ML-r²SCAN+rVV10 predicts that the (111) surface of Ga4S3 (space group Pnnm) has a surface formation energy of 0.51 J m-2.
ML-r2SCAN predicts that the neutral Rh vacancy in GdRhP (space group P-6m2) (rhodium chemical potential at its upper limit) has a formation enthalpy of 1.41 eV.
ML-r²SCAN with HSE06 band edges gives the lanthanum monosilicide/zinc oxide (000-1) interface (remark: this method failed a lab check) a φBn of -0.07 eV.
ML-r2SCAN predicts that a (131) slab of In2Ti5O12 (space group C2/m) has a valence band maximum below the vacuum level of 6.13 eV.
ML-r²SCAN+U gives Cs12Cu5V6O24 (space group P-1) a formation energy from the elements of -2.05 eV per atom.
ML-r²SCAN+rVV10 predicts that amorphous (HfO2)0.63(SiO2)0.283(Al2O3)0.087 (remark: a learned potential made the glass) has a formation energy of -3.42 eV per atom.
ML-r²SCAN+rVV10 with HSE06 band edges gives 1L-PtS2 in contact with palladium(111) (remark: this method failed a lab check) a φBn of 1.26 eV.
ML-r²SCAN+rVV10 predicts that Cu3Au(111) deposited on polar orthorhombic hafnia-structured zirconia(100) (remark: this method failed a lab check) has a work of interfacial separation per unit area of 0.88 J m-2.
ML-r2SCAN gives Ti2Ta3Rh4 (space group C2/m) an estimated bandgap of 0.00 eV.
ML-r²SCAN+rVV10 gives amorphous Al17Ge24Se59 (at.%) (remark: a learned potential made the glass) a ρ of 4.15 g/cc.
ML-r2SCAN gives Co alloyed with Pt (T = 650 K) an intergranular segregation free energy of -0.30 eV.
ML-HSE06 gives Gd3SbO7 (space group C2221) an estimated bandgap of 4.70 eV.
ML-RPBE gives a (001) slab of Y2Fe2Al (space group Immm) a ΔE_S (RPBE) of -3.17 eV.
ML-r²SCAN+rVV10 gives FrFeSe2 (space group C2/c) an electron effective mass of 4.7 m_e.
ML-r2SCAN predicts that amorphous (In2O3)0.515(SiO2)0.485 (remark: a learned potential made the glass) has a dielectric constant κ (static) of 11.9.
ML-r²SCAN+rVV10 gives amorphous (In2O3)0.289(SnO2)0.519(Ga2O3)0.193 (remark: a learned potential made the glass) a ρ of 6.43 g/cc.
ML-HSE06 gives Hf3Ta10Ge7C3 (space group P63/mmc) an estimated bandgap of 0.00 eV.
ML-HSE06 gives a (010) slab of CaHgTi2O6 (space group P1) (from the bulk band edges) a valence band maximum below the vacuum level of 7.35 eV.
ML-r2SCAN gives Be3Si on amorphous HfO2 with 2 O/nm² between them (remark: a learned potential made the glass; this method failed a lab check) an effective workfunction Φ_eff of 3.50 eV.
ML-r2SCAN predicts that Ba3Pd2In9 (space group Immm) has an estimated bandgap of 0.00 eV.
ML-r²SCAN+rVV10 with HSE06 band edges predicts that As on S's site in WMoS4 (space group P-6m2) (remark: further charges may be stable) has a (0/-) defect level above the top of the valence band of 0.07 eV.
ML-r²SCAN+D4 gives SbMo2Se6 (space group C2/m) an estimated bandgap of 0.00 eV.
ML-r²SCAN+rVV10 gives amorphous (SiO2)0.613(CaO)0.231(Al2O3)0.116(La2O3)0.04 (remark: a learned potential made the glass) a ρ of 2.94 g/cc.
ML-r2SCAN predicts that amorphous Si45N45Ni10 at 2.383 g/cm³ (remark: a learned potential made the glass) has a dielectric constant κ (static) of 9.5.